Estimates from a network trained on simulations for known or invented materials

ML-r2SCAN+rVV10 run on Fm-3m Cu(110) on P63/mmc WSe2(0001), fit 2 (remark: this method failed a lab check) finished: ideal work of separation = 0.90 J m-2
ML-r2SCAN+rVV10 with HSE06 band edges run on As2BCs3 (C2/c, #15), vacant cesium site (VCs) (remark: further charges may be stable) finished: (0/-1) acceptor level above the valence band = 0.37 eV
ML-r2SCAN+rVV10 run on yttrium gallium sulfide YGaS3 (Cmcm, #63) finished: formation energy from the elements = -1.58 eV/atom
ML-r2SCAN+rVV10 with HSE06 band edges run on Fm-3m Al(110) on Fm-3m CeO2(111) (remark: this method failed a lab check) finished: barrier height Φ_Bn = 0.73 eV
ML-r2SCAN meta-GGA run on Ho-Ni-Ga compound HoNiGa4 (Cmcm, #63) finished: incompressibility = 101 GPa
ML-HSE06 hybrid DFT run on CuHfO3 (C2/m), (001) surface, from the bulk band edges finished: E_vac − E_VBM = 7.28 eV
ML-r2SCAN+rVV10 run on ordered Ta0.5Nb0.5Al1.5Ga1.5 (P31m, #157) finished: elastic shear modulus = 88 GPa
ML-r2SCAN meta-GGA run on amorphous Si81Ti19 oxide (remark: a learned potential made the glass) finished: estimated band gap E_g including band-tail states = 3.82 eV